Rough figures, taken from calculations and perturbed at random.

If you need the binding energy E<sub>b</sub> for Cl<sub>Se</sub> (q = +1) + H<sub>i</sub> (q = -1) → (Cl<sub>Se</sub>-H<sub>i</sub>) (q = 0) (positive = bound) for a nearest-neighbor Cl<sub>Se</sub>–H<sub>i</sub> pair in cubic zinc selenide, approximate DFT-HSE06 gives 0.8 eV.
In the case of P on Si's site next to P on Si's site in zinc-blende SiGe (F-43m, an ordered alloy) (remark: P_Si–P_Si can rearrange into a lower defect; P_Si(+1) can rearrange into a lower defect), the binding energy E<sub>b</sub> for neutral pair from neutral constituents (positive = bound) from approximate DFT-HSE06 is 0.27 eV.
In this work, the binding energy E<sub>b</sub> for neutral pair from neutral constituents (positive = bound) for a nearest-neighbor Zn<sub>Ga</sub>–H<sub>i</sub> pair in hexagonal gallium nitride at the approximate DFT-HSE06 level is 4.88 eV.
System: the Ge/Si(110) heterojunction with Se on an interfacial Ge or Si site (1.59×10¹⁴ per cm²); functional: approximate DFT-r2SCAN; interfacial segregation energy (Ge bulk reference): 0.09 eV.
Method: approximate r²SCAN with HSE06 band edges; property: hole injection barrier; structure: the Nb/AlGaAs<sub>2</sub>(110) interface (remark: this method failed a lab check: a barrier's change between two contacts on one III–V crystal; this method failed a lab check: a barrier's change between two nitrides or other such compounds on Si or Ge); value: 1.13 eV.
If approximate DFT-r2SCAN is used for La on Zr's site next to N on O's site in ZrSiO4 (I41/amd), the resulting E(1+/0) - E<sub>VBM</sub> is about 0.95 eV.
In this work, the ΔE<sub>seg</sub> (In<sub>0.25</sub>Ga<sub>0.75</sub>As bulk → interface) for substitutional N on the As site at the In<sub>0.25</sub>Ga<sub>0.75</sub>As/GaAs(001) interface (1.56×10¹⁴ per cm²) at the approximate DFT-r2SCAN level is -0.03 eV.
The table lists the approximate DFT-HSE06 E<sub>CBM</sub> - E(0/1-) for a nearest-neighbor O<sub>F</sub>–v<sub>F</sub> pair in CaF<sub>2</sub> (calcium fluoride) (Fm-3m, No. 225) as about 1.36 eV.
The approximate DFT-r2SCAN value of the relative energy when substituting for As in the first GaAs atomic layer (main interface site = 0) for Se_As or Se_P at the In<sub>0.5</sub>Ga<sub>0.5</sub>P/GaAs(001) interface (1.56×10¹⁴ per cm²) is about 0.03 eV.
Q: What is the approximate DFT-r2SCAN solute–vacancy pair binding energy (negative = repulsive) for diffusion of the Pd<sub>Ag</sub>-v<sub>Ag</sub> complex in Ag (silver) (Fm-3m, No. 225, fcc)? A: about 0.08 eV.
For a hexagonal Co(10-10) contact on KYS<sub>2</sub>(10-11) (remark: this method failed a lab check: a barrier's change between two metals on one substrate), approximate r²SCAN+rVV10 with HSE06 band edges gives the electron injection barrier as about 0.99 eV.
Q: What is the approximate DFT-r2SCAN ΔE<sub>seg</sub> (Al<sub>0.25</sub>Ga<sub>0.75</sub>N bulk → interface) for Ge in place of Al or Ga at the interface of Al0.25Ga0.75N on GaN(0001) (0.95×10¹⁴ per cm²)? A: about 0.0 eV.
Note that the approximate DFT-HSE06 migration energy barrier E<sub>m</sub> parallel to the (0 0 1) plane for diffusion of the Sn<sub>Y</sub>-v<sub>Y</sub> complex in YOF (yttrium oxyfluoride) (R-3m, No. 166, rhombohedral, doubly negative) is about 2.74 eV.
